# Learned estimates of DFT results for possibly hypothetical materials (not simulated directly)

1. Mo3Li5AsO10 (space group Pnma, orthorhombic): ML-r2SCAN+U and HSE06 static permittivity 9.9
2. SnDySbO6 (space group P312, trigonal): ML-r²SCAN static permittivity 11.8
3. GaBa3As3 (space group Cmce, orthorhombic): ML-r2SCAN and r2SCAN+rVV10 static permittivity 19.8
4. RbSbSeS (space group P-1, triclinic): ML-r2SCAN and r2SCAN+rVV10 static permittivity 13.0